* sodium hafnium magnesium fluoride (Na6HfMg6F22) [Cmc21]: ML-hybrid DFT (HSE06) predicted bandgap 8.87 eV
* Co2BiO [P21/m]: ML-hybrid DFT (HSE06) predicted bandgap 0.00 eV
* platinum technetium oxide (Pt3TcO6) [Cmmm]: ML-hybrid DFT (HSE06) predicted bandgap 0.66 eV
* bismuth magnesium indium oxide (Bi2MgInO6) [R3]: ML-hybrid DFT (HSE06) predicted bandgap 0.35 eV
* yttrium hafnium tin oxide (Y2HfSnO7) [P21/c]: ML-DD-r2SCANH with spin-orbit coupling predicted bandgap 6.32 eV
* lithium niobium oxide (LiNbO3) [R3c]: ML-hybrid DFT (HSE06) predicted bandgap 5.03 eV
* francium tungsten fluoride (Fr3WF8) [I-42m]: ML-hybrid DFT (HSE06) predicted bandgap 2.96 eV
* barium manganese gallium oxide (BaMn3Ga12O24) [P1]: ML-hybrid DFT (HSE06) predicted bandgap 2.53 eV
* Ti2Se [P-3m1]: ML-hybrid DFT (HSE06) predicted bandgap 0.00 eV
* strontium platinum phosphide (SrPtP2) [P2/m]: ML-hybrid DFT (HSE06) predicted bandgap 0.00 eV
* cadmium beryllium sulfide (Cd3BeS4) [P-43m]: ML-GW (G0W0 from r2SCAN) predicted bandgap 3.11 eV
* manganese scandium gallium selenide (Mn2ScGa3Se8) [P1]: ML-hybrid DFT (HSE06) predicted bandgap 1.95 eV
* Hf2Ta2MnV2B4Mo5 [Pmm2]: ML-hybrid DFT (HSE06) predicted bandgap 0.00 eV
* cesium zinc protactinium sulfide (Cs3Zn2PaS6) [P-1]: ML-hybrid DFT (HSE06) predicted bandgap 3.05 eV
* YBiF6 [P-6]: ML-hybrid DFT (HSE06) predicted bandgap 6.88 eV
* lead iridium oxide (Pb3Ir3O11) [Pn-3]: ML-hybrid DFT (HSE06) predicted bandgap 0.00 eV
* Th6Ti6Fe2Cu4O3 [P4/nmm]: ML-hybrid DFT (HSE06) predicted bandgap 0.00 eV
* Ca8Sb4OF2 [R-3m]: ML-DD-RSH-CAM with spin-orbit coupling predicted bandgap 1.52 eV
* As3I8 [P3m1]: ML-hybrid DFT (HSE06) predicted bandgap 1.88 eV
* ZnIn2GeAs4 [P2221]: ML-hybrid DFT (HSE06) predicted bandgap 0.65 eV
* AlGeTe3 [P-31m]: ML-hybrid DFT (HSE06) predicted bandgap 1.51 eV
* Sr4NH5 [R-3m]: ML-hybrid DFT (HSE06) predicted bandgap 2.36 eV
* Be3Ag6Sn2GeTe12 [P212121]: ML-DD-r2SCANH with spin-orbit coupling predicted bandgap 0.85 eV
* NiSb2As [P4mm]: ML-hybrid DFT (HSE06) predicted bandgap 0.00 eV
* YIn3S6 [R3]: ML-hybrid DFT (HSE06) predicted bandgap 2.18 eV
* C11H14O8 [P21]: ML-hybrid DFT (HSE06) predicted bandgap 5.53 eV
* Rb6TeO6 [P-3]: ML-hybrid DFT (HSE06) predicted bandgap 2.97 eV
* Ca4Al2Si2O11 [C2]: ML-hybrid DFT (HSE06) predicted bandgap 6.61 eV
* indium chromium oxide (In3CrO6) [Ia-3]: ML-hybrid DFT (HSE06) predicted bandgap 3.00 eV
* BaBe4Al3Zn2GeN9 [P1]: ML-hybrid DFT (HSE06) predicted bandgap 4.28 eV
* zirconium aluminum arsenide (ZrAlAs) [P4/nmm]: ML-hybrid DFT (HSE06) predicted bandgap 0.00 eV
* Ba2P2SeS3F2 [C2]: ML-hybrid DFT (HSE06) predicted bandgap 2.81 eV